Task: estimate the ML-r2SCAN+rVV10 result for I4/mmm Sr2ZnN2(110) on I4/mmm Bi2O2Se(101).
Answer: closest atomic contact across the interface 2.33 Å

Task: estimate the ML-r2SCAN+rVV10 result for cubic C(111)/Sr3As4(110).
Answer: closest atomic contact across the interface 2.03 Å

Task: estimate the ML-r2SCAN+rVV10 result for C2/m CuAl(11-2) on Pnma CaTiO3(001).
Answer: closest atomic contact across the interface 1.77 Å

Q: What does ML-r2SCAN+rVV10 give for P6/mmm NbAu2(11-20) on Pca21 ZrO2(110)?
A: The closest atomic contact across the interface is 1.97 Å.

Task: estimate the ML-r2SCAN+rVV10 result for P4/nmm Ba2OTe(001) on P63/mmc Ti2AlN(0001).
Answer: closest atomic contact across the interface 2.79 Å

Task: estimate the ML-r2SCAN+rVV10 result for F-43m AlAs(110) on Fm-3m BaSe(100).
Answer: closest atomic contact across the interface 2.49 Å

Task: estimate the ML-r2SCAN+rVV10 result for NiSi(011)/TaTc(101) [P4/mmm].
Answer: closest atomic contact across the interface 2.34 Å

Task: estimate the ML-r2SCAN+rVV10 result for Ca3Ti2O7(110)/Ag2GeS3(100).
Answer: closest atomic contact across the interface 2.16 Å